| Crystal | Space group | Method | Static ε_r |
|---|---|---|---|
| Zn8ScIn8Al7O32 | Fmm2, no. 42 | ML-DFT (r2SCAN) | 11.1 |
| Na12S2I3O2F | P3, no. 143 | ML-DFT (r2SCAN) | 8.8 |
| Ti3Tl3CoF20 | C2/c | ML-r2SCAN+U, with HSE06's ε∞ | 12.3 |
| Rb2TlGaF6 | Fm-3m, no. 225 | ML-DFT (r2SCAN) | 12.0 |